alpha-AlCuCl4, H interstitial defect (H_i) | ML-r²SCAN with HSE06 band edges (remark: further charges may be stable) | (0/−) CTL above the VBM 2.16 eV